# Estimates from a network trained on simulations for real and hypothetical materials (not simulated directly)

Mn4Zn5Ni7Pt12 [P63/m] by ML-r2SCAN meta-GGA → K 198 GPa